# Properties predicted by machine learning for possibly hypothetical materials

| formula | space group | theory | V-number |
|---|---|---|---|
| Ge10H8I4CdN2 | P21/c | ML-r2SCAN+rVV10 shifted to the HSE06 gap | 6.5 |
| Ca4Cr7O24ScTi4 | P1, No. 1 | ML-r2SCAN+U shifted to the HSE06 gap | 19.3 |
| ordered Cs0.5Na0.5BH4 | R-3m, No. 166 | ML-r2SCAN shifted to the HSE06 gap | 47.9 |
| CsTl2GdCl6 | P21/c | ML-r2SCAN+rVV10 shifted to the HSE06 gap | 36.6 |
| Ac6H6O3P2 | P-1, No. 2 | ML-r2SCAN+rVV10 shifted to the HSE06 gap | 8.0 |
| CuO8P2Sn | P21/m, No. 11 | ML-r2SCAN+U shifted to the HSE06 gap | 47.7 |
| BrFHSm | R-3m, No. 166 | ML-r2SCAN+rVV10 shifted to the HSE06 gap | 32.1 |
| Br5FFr2Sn | I4mm, No. 107 | ML-r2SCAN+rVV10 shifted to the HSE06 gap | 21.2 |
| F6Fr2RbSc | Fm-3m, No. 225 | ML-r2SCAN shifted to the HSE06 gap | 82 |
| CaCdO7P2 | P21/c, No. 14 | ML-r2SCAN shifted to the HSE06 gap | 71 |
| Co2F7Tl3 | C2, No. 5 | ML-r2SCAN+U shifted to the HSE06 gap | 27.9 |
| BiGaO4Sr | C2/m, No. 12 | ML-r2SCAN shifted to the HSE06 gap | 23.1 |
| Al8B2Fe8Li7O27 | P1, No. 1 | ML-r2SCAN+U shifted to the HSE06 gap | 26.3 |
| C4F2KSe2 | P2/c, No. 13 | ML-r2SCAN shifted to the HSE06 gap | 9.7 |
| Li2O15U3V2 | I41/amd, No. 141 | ML-r2SCAN shifted to the HSE06 gap | 25.4 |
| Gd2O15W4 | P-1, No. 2 | ML-r2SCAN+U with independent particles and r2SCAN+U's gap | 25.2 |
| Ba2BrF2I | P4mm, No. 99 | ML-r2SCAN shifted to the HSE06 gap with spin–orbit coupling | 36.2 |
| BiBr5Ca4 | Cmmm, No. 65 | ML-r2SCAN+rVV10 shifted to the HSE06 gap | 7.9 |
| F16Mg3PbSr3Zn | P21, No. 4 | ML-r2SCAN shifted to the HSE06 gap with spin–orbit coupling | 64 |
| Mg2GaSbO6 | R3 | ML-r2SCAN+U shifted to the HSE06 gap | 42.5 |
| Cu2MoO5 | C2/m, No. 12 | ML-r2SCAN shifted to the HSE06 gap | 13.5 |
| Cl4FGaRb2 | P4/mmm, No. 123 | ML-r2SCAN+rVV10 shifted to the HSE06 gap | 48.9 |
| C20H13ClO2S | P-1, No. 2 | ML-r2SCAN+rVV10 shifted to the HSE06 gap | 13.0 |
| Cl4CrCu2 | C2/m, No. 12 | ML-r2SCAN+U shifted to the HSE06 gap | 14.0 |